Estimates for ideal, clean interfaces

- FeNi$_3$(100) (Pm-3m) on a SrO(100) (Fm-3m) substrate: ML-estimated r2SCAN+rVV10 (remark: this method failed a lab check: work of separation) interfacial work of separation 1.2 J m⁻²
- SrNb$_4$O$_6$(001) (P4/mmm) on a ScPd$_3$(110) (Pm-3m) substrate: ML-estimated r2SCAN+rVV10 interfacial work of separation 1.66 J m⁻²
- Co$_2$FeAl(111) (Fm-3m) on a Pt(100) (Fm-3m) substrate: ML-estimated r2SCAN+rVV10 interfacial work of separation 4.89 J m⁻²
- TiSb$_2$(101) (I4/mcm) on a TaS$_2$(0001) (P6$_3$/mmc) substrate: ML-estimated r2SCAN+rVV10 interfacial work of separation 0.96 J m⁻²
- Y$_2$BiO$_2$(103) (I4/mmm) on a VP(10-10) (P6$_3$/mmc) substrate: ML-estimated r2SCAN+rVV10 interfacial work of separation 1.06 J m⁻²
- Nb$_4$AlC$_3$(0001) (P6$_3$/mmc) on a Li$_3$Sb(110) (Fm-3m) substrate: ML-estimated r2SCAN+rVV10 (remark: this method failed a lab check: work of separation) interfacial work of separation 2.21 J m⁻²
- PdCoO$_2$(0001) (R-3m) on a ZnPtF$_6$(01-12) (R-3) substrate: ML-estimated r2SCAN+rVV10 (remark: this method failed a lab check: work of separation) interfacial work of separation 1.51 J m⁻²
- Cr$_2$AlC(0001) (P6$_3$/mmc) on a TeO$_3$(0001) (R-3c) substrate: ML-estimated r2SCAN+rVV10 (remark: this method failed a lab check: work of separation) interfacial work of separation 6.62 J m⁻²
- I-42d AgAlTe2(110) on Pnma PbCl2(100): ML-estimated r2SCAN+rVV10 interfacial work of separation 0.51 J m⁻²
- LaRu$_2$(110) (Fd-3m) on a Cs$_2$O(10-14) (R-3m) substrate: ML-estimated r2SCAN+rVV10 (remark: this method failed a lab check: work of separation) interfacial work of separation 1.59 J m⁻²
- YGe(010) (Cmcm) on a Sn(101) (I4$_1$/amd) substrate: ML-estimated r2SCAN+rVV10 interfacial work of separation 1.68 J m⁻²
- NiSb(10-11) (P6$_3$/mmc) on a ZnO(0001)A (P6$_3$mc) substrate: ML-estimated r2SCAN+rVV10 (remark: this method failed a lab check: work of separation) interfacial work of separation 1.56 J m⁻²